Source of all values: a machine-learned model estimating the named method's output, not calculations or measurements. Some random noise has been added.

The entry for Zn in an interstitial position neighboring substitutional Pd in diamond cubic Si (Fd-3m) records the surrogate HSE06 hybrid DFT binding energy of the complex for neutral defects (energy released on pairing) as 2.16 eV.
In surrogate HSE06 hybrid DFT, the sequential binding energy (energy with which the preformed neutral cluster holds one further neutral interstitial) associated with an extra Mo atom between lattice sites held at the P3V complex in diamond cubic Si (No. 227) is 2.4 eV.
Next is the Nb(110)/TiAl-terminated antiperovskite-type Ti<sub>3</sub>AlN(111) junction incorporating 9.7e14 atoms/cm² of B (remark: this method has passed no lab check, and failed one on pairs that react), where surrogate r2SCAN+rVV10 puts the work of adhesion (energy per area to part the interface into relaxed surfaces, leaving the impurity where the energy is lower) at about 5.18 J m-2.
With surrogate HSE06 hybrid DFT, the E_bind (neutral defects, positive = bound) for a pair made of a substitutional Si dopant and a substitutional Li dopant in Ge is about 0.20 eV.
We consider Sn(100) bonded to B-type pentoxide-type Ta<sub>2</sub>O<sub>5</sub>(100) with C impurities at 1.2e15 cm⁻² in between (remark: this method failed a lab check: a work of adhesion's change between two substrates), for which the surrogate r2SCAN+rVV10 relaxed adhesion energy (work per area to split the interface, minimized over which surface keeps the impurity) is 0.5 J m-2.
For a single Cu interstitial at the plane of contact between a-Al<sub>0.6</sub>Nd<sub>0.4</sub>O<sub>1.5</sub> and Si(100) (remark: an idealized interface; a learned potential made the glass), surrogate r2SCAN meta-GGA gives the segregation energy (energy change on moving the dopant from inside the semiconductor to its most stable interface site) as -0.1 eV.
Result for an overlayer of Pb(001) on MnP-type NiSi(011) with 7.1e14 H atoms per square centimetre at the buried interface (remark: this method has passed no lab check, and failed one on pairs that react), surrogate r2SCAN+rVV10 level, work of adhesion (energy per area to part the interface into relaxed surfaces, leaving the impurity where the energy is lower): 0.67 J m-2.
Within surrogate HSE06 hybrid DFT, the complex binding energy (neutral defects, positive if bound) for the Si_O–Au_Hf center in HfZrO₄ (Pc, an ordered alloy) comes to about 3.9 eV.
In the case of the Sr(Ge)–Ca(Si) center in zinc-blende Si0.5Ge0.5 (F-43m, cubic, ordered mixed crystal), the binding energy (positive if they attract) (between neutral defects) from surrogate HSE06 hybrid DFT is 2.2 eV.
Result for the SrGe/Si(110) heterointerface hosting the B_i defect (remark: an idealized interface), surrogate r2SCAN meta-GGA level, interfacial dopant segregation energy: -3.14 eV.
For the E_bind (energy released on pairing) for neutral pair from neutral constituents of a nearest-neighbor Ag_Zn–C_S pair in zinc blende ZnS, surrogate HSE06 hybrid DFT yields 0.9 eV.
